Surrogate-model predictions

ML-predicted r2SCAN+rVV10 gives Ta2B(101) on SnSe(111) (Cmcm) (remark: this method failed a lab check: work of separation) a work of separation of 2.89 J/m².

ML-predicted r2SCAN+rVV10 predicts that R-3m Bi4Se3(0001) on P6/mmm ScB2(11-20) has a work of separation of 1.8 J/m².

ML-predicted r2SCAN+rVV10 predicts that P6/mmm TaB2(10-11) on Im-3m Cs(110) has a work of separation of 0.83 J/m².

ML-predicted r2SCAN+rVV10 predicts that Ru(0001) on KNdS2(0001) (remark: this method failed a lab check: work of separation) has a work of separation of 0.51 J/m².

ML-predicted r2SCAN+rVV10 predicts that Sr3SiO(010) on LiOH(001) has a work of separation of 0.67 J/m².

ML-predicted r2SCAN+rVV10 predicts that CuSe2(101) on BaZrO3(110) (remark: this method failed a lab check: work of separation) has a work of separation of 0.69 J/m².

ML-predicted r2SCAN+rVV10 predicts that Nb(110) on Ta5N6(0001) has a work of separation of 2.45 J/m².

ML-predicted r2SCAN+rVV10 gives NbTe4(100) on Ba2NF(01-12) (remark: this method failed a lab check: work of separation) a work of separation of 0.64 J/m².

ML-predicted r2SCAN+rVV10 gives SrMg(111) on Nb3Pt(110) a work of separation of 2.87 J/m².

ML-predicted r2SCAN+rVV10 predicts that TaB(010) on YF3(010) (remark: this method failed a lab check: work of separation) has a work of separation of 1.23 J/m².

ML-predicted r2SCAN+rVV10 predicts that Sr3P4(110) on AgBr(100) has a work of separation of 1.16 J/m².

ML-predicted r2SCAN+rVV10 predicts that HfSi(110) on CuCl(110) (remark: this method failed a lab check: work of separation) has a work of separation of 1.92 J/m².

ML-predicted r2SCAN+rVV10 predicts that MgSe2(110) on RbNdS2(10-14) has a work of separation of 0.55 J/m².

ML-predicted r2SCAN+rVV10 gives Nb3Si2(100) on β-W(110) a work of separation of 4.54 J/m².

ML-predicted r2SCAN+rVV10 predicts that CoSi(100) on Na2PtO2(001) (remark: this method failed a lab check: work of separation) has a work of separation of 0.79 J/m².

ML-predicted r2SCAN+rVV10 gives HoHg(111) on ZnTe(100) (remark: this method failed a lab check: work of separation) a work of separation of 1.9 J/m².

ML-predicted r2SCAN+rVV10 predicts that TiSi2(010) (Fddd) on PbBr2(001) (remark: this method failed a lab check: work of separation) has a work of separation of 0.78 J/m².

ML-predicted r2SCAN+rVV10 predicts that In(101) on TiSe2(0001) has a work of separation of 0.62 J/m².

ML-predicted r2SCAN+rVV10 predicts that P63/mmc La(0001) on Immm LiC(101) (remark: this method failed a lab check: work of separation) has a work of separation of 1.27 J/m².

ML-predicted r2SCAN+rVV10 predicts that TiB(101) on ZrMo2(100) has a work of separation of 4.53 J/m².

ML-predicted r2SCAN+rVV10 predicts that YCu5(11-21) on TiH2(101) has a work of separation of 2.21 J/m².

ML-predicted r2SCAN+rVV10 predicts that NbGa3(001) on In(001) has a work of separation of 1.76 J/m².

ML-predicted r2SCAN+rVV10 predicts that a film of Ca(001) on B-type pentoxide-structured Ta2O5(100) (remark: this method failed a lab check: a work of adhesion's change between two substrates) has a work of separation of 1.74 J/m².

ML-predicted r2SCAN+rVV10 gives C2/m TaAs2(20-1) on I4/mcm CuAl2(211) a work of separation of 1.96 J/m².